Surrogate-model predictions

formula, space group, case, theory, remark, result
quartz-type GeO2, -, C on O's site next to P on Ge's site, surrogate HSE06, shallow levels aren't counted, ε(+3/+1) above the valence band maximum 1.53 eV
diamond, -, nearest-neighbor pair of S in place of one C atom and Pd substituting for C, ML-estimated HSE06, shallow levels aren't counted, E(-1/-2) − E_VBM 5.07 eV
ZrSiO4, I41/amd, "interstitial Ta atoms carrying total charge +5, zircon-type", estimated r2SCAN, -, activation energy for migration 1.06 eV
GaSb, F-43m, "mobile interstitial Ti in the +1 charge state, zinc-blende", surrogate HSE06, -, migration barrier 1.37 eV
monoclinic HfO2, P21/c, nearest-neighbour configuration of Nb on the Hf sublattice and the F interstitial, ML-HSE06, shallow levels aren't counted, -1/-2 level relative to the VBM 4.68 eV
wurtzite ZnO, -, interstitial Cu next to interstitial N, ML-estimated HSE06, -, binding energy of the neutral pair 1.92 eV
wurtzite AlN, -, C_Al substitution paired with zinc in place of one aluminum atom, ML-HSE06, -, charge-conserving binding energy for C_Al(+1) + Zn_Al(0) → C_Al–Zn_Al(+1) 0.88 eV
3C-SiC, -, one O atom in an interstitial position and Ge substituting for Si side by side, ML-predicted HSE06, -, "energy lowering upon pairing, Ge_Si(0) + O_i(0) → Ge_Si–O_i(0) -0.14 eV"
alpha-quartz SiO2, P3221, extra C atom between lattice sites paired with the K_i defect at nearest-neighbour distance, ML-HSE06, -, binding energy associated with C_i(+1) + K_i(+1) → C_i–K_i(+2) -0.6 eV
ZnSe, F-43m, "F_Se–V_Se pair [-1], zinc-blende", ML-predicted HSE06, -, migration barrier 2.39 eV
wurtzite GaN, -, Nb at a site normally held by Ga adjacent to the Sr-on-Ga substitution, ML-estimated HSE06, shallow levels aren't counted, ε(+1/0) above the valence band maximum 2.61 eV
ceria (CeO2), Fm-3m, Ga on Ce's site next to Mo on Ce's site, ML-estimated HSE06, shallow levels aren't counted, -2/-3 ionization level above the VBM 3.44 eV
zinc-blende GaAs, F-43m, Ta at a Ga site beside F at an As site, estimated HSE06, shallow levels aren't counted, 0/-2 ionization level above the VBM 1.34 eV
theta-Al2O3, -, nearest-neighbor pair of Si in place of one O atom and As on the O site, estimated HSE06, shallow levels aren't counted, E_C − ε(+3/+1) 4.12 eV
rock-salt MgO, -, complex of C at an O site and a Li_i interstitial, estimated HSE06, -, binding energy (positive if they attract) (C_O(+6) + Li_i(+1) → C_O–Li_i(+7)) -1.99 eV
InGaZnO4, P2/m, "Ti replacing a Zn atom next to a vacancy on the Zn site, an ordered alloy", estimated HSE06, shallow levels aren't counted, energy of the +2/+1 transition above the valence band top 0.5 eV